Rough figures, taken from calculations and perturbed at random

Compound; Symmetry; System; Functional; Remark; Result
diamond cubic Si; Fd-3m, #227; As_Si–C_i complex; approximate DFT-HSE06; -; binding energy for p-type limit, E_F = E_v (isolated defects minus complex) 0.15 eV
bromellite (BeO); -; Li_Be–H_i complex; approximate DFT-HSE06; -; binding energy for neutral defects (isolated defects minus complex) 6.63 eV
o-HfO2; Pca21, #29; Si_Hf–Y_Hf complex; approximate DFT-HSE06; -; binding energy for E_F = E_v + E_g/2 (isolated defects minus complex) 0.68 eV
sphalerite-type CdTe; -; In_Cd–V_Te complex; approximate DFT-HSE06; -; binding energy for (In_Cd-V_Te) (q = -1) from In_Cd (q = +1) + V_Te (q = 0) + 2 e⁻ (isolated defects minus complex) 0.58 eV
theta-Al2O3; C2/m, #12; Ga_Al–N_O complex; approximate DFT-HSE06; -; binding energy for (Ga_Al-N_O) (q = +1) from Ga_Al (q = 0) + N_O (q = +1) (isolated defects minus complex) 0.29 eV
hafnon (HfSiO4); -; Al_Si–B_Si complex; approximate DFT-HSE06; Al_Si–B_Si can rearrange into a lower defect; binding energy for (Al_Si-B_Si) (q = 0) from Al_Si (q = -1) + B_Si (q = +1) (isolated defects minus complex) 0.92 eV
zinc blende SiGe; -; F_i–H_i complex, atomically ordered alloy; approximate DFT-HSE06; F_i can rearrange into a lower defect; binding energy for E_F = E_v + E_g/2 (isolated defects minus complex) 1.16 eV
InGaZnO4; P2/m; Li on Zn's site next to Sn on Ga's site, an ordered alloy; approximate DFT-HSE06; -; binding energy for (Li_Zn-Sn_Ga) (q = 0) from Li_Zn (q = -1) + Sn_Ga (q = +1) (isolated defects minus complex) 0.39 eV
rhombohedral perovskite LaAlO3; -; Ca_La–V_La complex; approximate DFT-HSE06; Ca_La–v_La(-4) may not be converged; binding energy for E_F = E_v + E_g/2 (isolated defects minus complex) -0.84 eV
monoclinic Ga2O3; -; In_Ga–Li_i complex; approximate DFT-HSE06; -; binding energy for Fermi level at the host's own trapped hole's level (isolated defects minus complex) 0.04 eV
MgO; Fm-3m, #225; Na_Mg–Ti_Mg complex; approximate DFT-HSE06; -; binding energy for (Na_Mg-Ti_Mg) (q = +1) from Na_Mg (q = -1) + Ti_Mg (q = +2) (isolated defects minus complex) 1.06 eV
hexagonal GaN; -; Al_Ga–F_N complex; approximate DFT-HSE06; -; binding energy for (Al_Ga-F_N) (q = 0) from Al_Ga (q = 0) + F_N (q = 0) (isolated defects minus complex) -0.18 eV
zinc blende InP; -; Se_P–Sn_In complex; approximate DFT-HSE06; -; binding energy for (Se_P-Sn_In) (q = +2) from Se_P (q = +1) + Sn_In (q = +1) (isolated defects minus complex) -0.39 eV
HfZrO4; Pc, #7; Sr_Hf–Ta_Hf complex, atomically ordered alloy; approximate DFT-HSE06; -; binding energy for (Sr_Hf-Ta_Hf) (q = -1) from Sr_Hf (q = -2) + Ta_Hf (q = +1) (isolated defects minus complex) 0.55 eV
zinc blende GaAs; -; O_As–Si_Ga complex; approximate DFT-HSE06; "O_As–Si_Ga(-2) has rearranged away from the named sites; the host may rearrange around O_As(-1)"; binding energy for (O_As-Si_Ga) (q = -2) from O_As (q = -1) + Si_Ga (q = +1) + 2 e⁻ (isolated defects minus complex) 1.3 eV
C-type Sc2O3; -; F_O–V_O complex; approximate DFT-HSE06; -; binding energy for (F_O-V_O) (q = +3) from F_O (q = +1) + V_O (q = +2) (isolated defects minus complex) -0.29 eV
2H-AlN; -; O_N–Ti_Al complex; approximate DFT-HSE06; -; binding energy for (O_N-Ti_Al) (q = -1) from O_N (q = 0) + Ti_Al (q = -1) (isolated defects minus complex) 1.13 eV
2H-MoS2; -; Nb_Mo–P_S complex; approximate DFT-HSE06; -; binding energy for E_F = E_v + E_g/2 (isolated defects minus complex) -1.12 eV
alpha-Ge; -; B_Ge–V_Ge complex; approximate DFT-HSE06; -; binding energy for n-type limit, E_F = E_c (isolated defects minus complex) -0.5 eV
beta-Si3N4; P63/m; O on N's site next to P on Si's site; approximate DFT-HSE06; the host may rearrange around O_N(0); binding energy for neutral defects (isolated defects minus complex) 3.97 eV
tetragonal SrTiO3; I4/mcm, #140; Fe_Ti–V_O complex; approximate DFT-HSE06; "sensitive to the host's soft mode; the perfect host can distort, which the reference lacks"; binding energy for (Fe_Ti-V_O) (q = +2) from Fe_Ti (q = 0) + V_O (q = +2) (isolated defects minus complex) 0.25 eV
4H-SiC; P63mc, #186; Be_Si–Sc_Si complex; approximate DFT-HSE06; Be_Si–Sc_Si can rearrange into a lower defect; binding energy for (Be_Si-Sc_Si) (q = -2) from Be_Si (q = -1) + Sc_Si (q = -1) (isolated defects minus complex) 0.08 eV
rutile TiO2; P42/mnm, #136; Al_Ti–Nb_Ti complex; approximate DFT-HSE06; sensitive to the host's soft mode; binding energy for neutral defects (isolated defects minus complex) 2.66 eV
hexagonal BN; -; Al_B–V_B complex; approximate DFT-HSE06; "Al_B–v_B(0) has rearranged away from the named sites; v_B can rearrange into a lower defect"; binding energy for (Al_B-V_B) (q = 0) from Al_B (q = 0) + V_B (q = 0) (isolated defects minus complex) 2.38 eV
quartz-type GeO2; -; N_O–Si_Ge complex; approximate DFT-HSE06; -; binding energy for (N_O-Si_Ge) (q = +1) from N_O (q = +1) + Si_Ge (q = 0) (isolated defects minus complex) -0.09 eV
cubic diamond (C); -; H_i–H_i complex; approximate DFT-HSE06; -; binding energy for neutral defects (isolated defects minus complex) 2.47 eV
monoclinic ZrO2; -; Si_Zr–Ti_Zr complex; approximate DFT-HSE06; -; binding energy for (Si_Zr-Ti_Zr) (q = +1) from Si_Zr (q = +1) + Ti_Zr (q = 0) (isolated defects minus complex) 0.55 eV
α-quartz SiO2; -; Hf_Si–V_Si complex; approximate DFT-HSE06; "the host may rearrange around Hf_Si–v_Si(-1); Hf_Si–v_Si can rearrange into a lower defect"; binding energy for (Hf_Si-V_Si) (q = -1) from Hf_Si (q = 0) + V_Si (q = -1) (isolated defects minus complex) 4.7 eV
cubic CaF2; -; Na_Ca–O_F complex; approximate DFT-HSE06; -; binding energy for (Na_Ca-O_F) (q = -1) from Na_Ca (q = -1) + O_F (q = 0) (isolated defects minus complex) 0.06 eV
bixbyite In2O3; Ia-3; Ga on In's site next to Sn on In's site; approximate DFT-HSE06; -; binding energy for (Ga_In-Sn_In) (q = +1) from Ga_In (q = 0) + Sn_In (q = +1) (isolated defects minus complex) 0.25 eV